compound & symmetry & functional & gap slope with pressure [meV/GPa] \\
\hline
MgZrAs2Se6 & Cc, #9 & ML-r2SCAN+rVV10 & -61 \\